Surrogate-model predictions

Crystal	Method	Remark	Work of separation [J/m²]
Os(0001) on Sr2ZnN2(110)	ML-predicted r²SCAN+rVV10	this method failed a lab check: work of separation	1.95
ZrTe5(010) on TiSi2(001) [Fddd]	ML-predicted r²SCAN+rVV10	-	0.86
I4/mcm Ta2Ni(211) on R-3m RbLaO2(10-14)	ML-predicted r²SCAN+rVV10	this method failed a lab check: work of separation	1.4
ZrH2(112) on CsPbCl3(110)	ML-predicted r²SCAN+rVV10	this method failed a lab check: work of separation	1.03
NaYS2(10-14) on cubic PbTiO3(100)	ML-predicted r²SCAN+rVV10	-	1.77
Pnma Bi2S3(100) on R-3m Ba3As2O8(01-12)	ML-predicted r²SCAN+rVV10	-	0.54
VB(010) on BiOBr(001)	ML-predicted r²SCAN+rVV10	this method failed a lab check: work of separation	1.03
P63/mmc Ru(10-11) on Pnma GdScO3(110)	ML-predicted r²SCAN+rVV10	this method failed a lab check: work of separation	1.84
Ca2SiO4(010) on HfS3(001)	ML-predicted r²SCAN+rVV10	-	0.35
Hf2Ge(112) on Ti3O(0001)	ML-predicted r²SCAN+rVV10	-	4.25
tetragonal ZrO2(100) on RbCaF3(110)	ML-predicted r²SCAN+rVV10	-	1.56
Fm-3m LaTe(100) on Fm-3m ScSb(100)	ML-predicted r²SCAN+rVV10	-	0.9
film of Ni(001) on Ni2Si(101) (Co2Si structure)	ML-predicted r²SCAN+rVV10	this method has passed no lab check, and failed one on pairs that react	4.44
IrSi(011) on Th(100)	ML-predicted r²SCAN+rVV10	-	3.66
Pm-3n V3Ge(110) on I4/mmm In(001)	ML-predicted r²SCAN+rVV10	-	3.07
Fm-3m LaSb(100) on Pm-3m Ti3AlC(100)	ML-predicted r²SCAN+rVV10	-	1.59
RbHoO2(10-14) on SrCl2(110)	ML-predicted r²SCAN+rVV10	-	0.57
SiO2(100) [P4_12_12] on BAs(110)	ML-predicted r²SCAN+rVV10	-	2.34
WB2(0001) on TiN(100)	ML-predicted r²SCAN+rVV10	-	3.04
WN(10-10) on Ru2B3(10-12)	ML-predicted r²SCAN+rVV10	-	2.52
Al(100) on CeO2(110)	ML-predicted r²SCAN+rVV10	this method failed a lab check: work of separation	1.45
Ti2AlC(0001) on β-MoTe2(001)	ML-predicted r²SCAN+rVV10	-	2.32
P213 RhSi(100) on P-3m1 SiTe2(10-10)	ML-predicted r²SCAN+rVV10	-	1.23
P-3m1 Nd2O2Se(0001) on P42/nmc ZrO2(100)	ML-predicted r²SCAN+rVV10	-	1.79